Predictions of a model fitted to DFT for real and hypothetical materials (not simulated directly):

ML-r2SCAN with HSE06 band edges run on Fr2H4Zn (space group Pnma), Zn self-interstitial (Zn(i)) (remark: further charges may be stable) finished: ε(0/-) − E_v = 3.91 eV
ML-r2SCAN with HSE06 band edges run on BeCN2 (space group I-4m2), substitutional Rh on the Be site (Rh(Be)) (remark: further charges may be stable) finished: ε(0/-) − E_v = 2.91 eV
ML-r2SCAN with HSE06 band edges run on ordered BeTe0.5S0.5 (space group I-42d), substitutional Al on the Be site (Al(Be)) (remark: further charges may be stable) finished: ε(0/-) − E_v = 2.88 eV
ML-r2SCAN with HSE06 band edges run on AsBaF7 (space group P-1), substitutional Zn on the F site (Zn(F)) (remark: further charges may be stable) finished: ε(0/-) − E_v = 4.79 eV
ML-HSE run on BaCd3Te4 (space group I-42m), Cd on the Te site (Cd(Te)) (remark: further charges may be stable) finished: ε(0/-) − E_v = 1.59 eV
ML-r2SCAN+rVV10 with HSE06 band edges run on indium monoselenide (space group P-6m2), In vacancy defect (Vac(In)) (remark: further charges may be stable) finished: ε(0/-) − E_v = 0.05 eV
ML-r2SCAN with HSE06 band edges run on Ca4Al2Si2O11 (space group C2), Ni on Al's site (remark: further charges may be stable) finished: ε(0/-) − E_v = 2.10 eV
ML-DD-RSH-CAM run on Sc2TeSe2 (space group I41md), Te vacancy (remark: further charges may be stable) finished: ε(0/-) − E_v = 1.70 eV
ML-r2SCAN with HSE06 band edges run on calcium indate (space group Fddd), Ca on the In site (Ca(In)) (remark: further charges may be stable) finished: ε(0/-) − E_v = 1.04 eV
ML-DD-RSH-CAM run on Ga27As26N (space group P1), Zn on Ga's site (remark: further charges may be stable) finished: ε(0/-) − E_v = 0.00 eV
ML-r2SCAN+rVV10 with HSE06 band edges run on cesium silver neptunium selenide Cs2Ag2NpSe4 (space group I-43m), Er dopant on an Ag site (remark: further charges may be stable; 4f levels left out) finished: ε(0/-) − E_v = 1.66 eV
ML-HSE run on platinum disulfide (space group R-3m), substitutional As on the S site (As(S)) (remark: further charges may be stable) finished: ε(0/-) − E_v = 0.79 eV
ML-HSE run on Ga2GeSe (space group I-42d), substitutional Al on the Ge site (Al(Ge)) (remark: further charges may be stable) finished: ε(0/-) − E_v = 0.05 eV
ML-r2SCAN with HSE06 band edges run on MgP4Si2Zn (space group I-4), substitutional Li on the Mg site (Li(Mg)) (remark: further charges may be stable) finished: ε(0/-) − E_v = 0.19 eV
ML-r2SCAN+rVV10 with HSE06 band edges run on K3SeI (space group Pm-3m), I vacancy (remark: further charges may be stable) finished: ε(0/-) − E_v = 2.89 eV
ML-HSE run on Ba2K2S6U (space group C2/m), substitutional N on the S site (N(S)) (remark: further charges may be stable) finished: ε(0/-) − E_v = 1.21 eV